Machine-learning estimates, not calculations

ML-estimated HSE06 predicts that a defect pair of a B dopant on a C site and a Cl dopant on a C site in 3C-carborundum has an E$_{bind}$ for (B$_{C}$–Cl$_{C}$)[+] formed from B$_{C}$[-] + Cl$_{C}$[2+] (positive if bound) of 1.13 eV.